Estimates, from a fitted model

# ML-estimated elastic constant C13 [gigapascals]
aluminium monosulfide: 11.1
Li2Al6H2S11: 21.0
Gd2GaPd2: 78
In0.86V1.14O3 [R-3c]: 148
MgEuC2O6 [R-3]: 59
CrB1.6N0.4: 104
ErAsO4: 94
IP2: 8.6
KLiMoO4 [P63]: 20.2
GeO: 10.7
Ru2Se3: 79
Tb0.9Tm0.1: 24.6
Ta2Te: 34.9
CeNiSn5: 48.6
Al0.9Pb0.1: 53